Approximate values from a learned model for known or invented materials

We ran ML-r2SCAN on a (20-1)-oriented KPt4Zn2 surface in Cm, no. 8 and found that its work function is 3.3 eV.
We ran ML-r2SCAN with HSE06 band edges on germanium at the tin position in Cu2ZnSnSe4 in I-4, no. 82 (in the growth that favours it most) (remark: further charges may be stable) and found that its formation energy with Fermi level in mid gap is 0.0 eV.
When an aluminum (111)/Sr-terminated strontium zirconate (010) stack is calculated with ML-r2SCAN+rVV10 with HSE06 band edges, the electron barrier is 0.9 eV.
When Mn2Si6Sb2S19 in C2/m, no. 12 is calculated with ML-r2SCAN+rVV10, the estimated band gap is 0.9 eV.
When amorphous As54La46 oxide is calculated with ML-r2SCAN (remark: a learned potential made the glass), the estimated gap with tail states is 3.8 eV.
We ran ML-r2SCAN on La4As8Au3S3 in Pca21, no. 29 and found that its estimated band gap is 0.0 eV.
We ran ML-r2SCAN+rVV10 on amorphous Zr–Si–Hf–Ti–O (12.3 at.% Zr, 11.7 at.% Si, 6 at.% Hf, 3.3 at.% Ti and 66.7 at.% O) (remark: a learned potential made the glass) and found that its formation energy is -3.4 eV/atom.
When Sn on In's site in Sc3InWN6 in Pmc21 is calculated with ML-HSE06 (remark: further charges may be stable), the transition level above valence band (+1/0) is 2.4 eV.
We ran an ML model of a dielectric-dependent hybrid+SOC on a β-Al1.25In0.25Ga0.5O3/β-(Al0.75In0.25)2O3 heterostructure, (010) orientation, at the in-plane lattice constant of β-Al0.75Ga1.25O3 (remark: this method failed a lab check) and found that its hole barrier from the first layer into the second is 0.1 eV.
When Os6AlH in R-3, no. 148 is calculated with ML-PBEsol, the estimated band gap is 0.0 eV.
When Hf2Cu on 4H-SiC(0001) is calculated with ML-r2SCAN with HSE06 band edges (remark: this method failed a lab check), the electron barrier is 1.2 eV.
We ran ML-r2SCAN on Fe2MoGa in P-6m2, no. 187 and found that its energy of formation is 0.0 eV/atom.
When Nb2VSi6 in C222, no. 21 is calculated with ML-r2SCAN+D4, the bulk modulus is 187 GPa.
When the (011) surface of NbNiRuPt in Pmmm is calculated with ML-PBEsol, the work function is 4.6 eV.
We ran ML-HSE06+SOC on Cd0.5Mg0.5S0.6875Te0.3125/InP on InP(001) (remark: this method failed a lab check) and found that its hole barrier from the first layer into the second is -0.2 eV.
We ran ML-r2SCAN on Mg2ScSbO6 in P21/c, no. 14 and found that its static permittivity is 18.
We ran ML-r2SCAN on the (103) surface of Mn8Ir in I4/mmm and found that its work function is 4.0 eV.
When a TiFe contact to AlGaSb2 (001) is calculated with ML-r2SCAN, the interface energy is 0.9 J/m².
When Sr2Ni in Pnma is calculated with ML-r2SCAN, the estimated band gap is 0.0 eV.
When a (0001)-oriented Ni3Pb2Se2 surface in R-3m, no. 166 is calculated with ML-r2SCAN, the work function is 4.4 eV.
We ran ML-r2SCAN+rVV10 on amorphous Al54N46 oxynitride with 63% N (remark: a learned potential made the glass) and found that its Young's modulus is 146 GPa.
When fluorine at the oxygen position in SrCa2O3 in P-3m1, no. 164 is calculated with ML-r2SCAN with HSE06 band edges (remark: further charges may be stable), the transition level above valence band (+1/0) is 5.0 eV.
We ran ML-r2SCAN+rVV10 on Fm-3m SrO(100) on R-3m Bi2Se3(0001) (remark: this method failed a lab check) and found that its work of separation is 0.4 J/m².
We ran ML-r2SCAN with HSE06's shift on amorphous Sn–Al–Zn–O (23.8 at.% Sn, 10.3 at.% Al, 1.4 at.% Zn and 64.5 at.% O) (remark: a learned potential made the glass; this method failed a lab check) and found that its estimated Tauc gap is 2.7 eV.
When a (100)-oriented PbSe2 surface in Pa-3, no. 205 is calculated with ML-r2SCAN+rVV10, the ionization energy is 4.4 eV.
When amorphous Ti61Ga39 oxide is calculated with ML-r2SCAN (remark: a learned potential made the glass), the static dielectric constant is 21.
When ScYO2(O2) in Cm, no. 8 is calculated with ML-r2SCAN, the static permittivity is 13.
We ran ML-r2SCAN+rVV10 with HSE06 band edges on R-3m LiCoO2(0001) on Pnma SrCO3(001) and found that its valence offset (film less substrate) is 1.4 eV.
We ran ML-r2SCAN+rVV10 on Ca9Sc3Al9Ga3Ag4As8 in P-62m, no. 189 and found that its estimated band gap is 0.0 eV.
We ran ML-r2SCAN on Mn8CrTe3Pd in I4/mmm, no. 139 and found that its shear modulus is 25 GPa.
When ThCoZn in P-62m, no. 189 is calculated with ML-r2SCAN, the phonon-limited resistivity at 300 K is 52 μΩ cm.
We ran ML-r2SCAN+rVV10 with HSE06 band edges on Ni(111) on LiCl(110) (rock salt structure) and found that its electron barrier is 3.7 eV.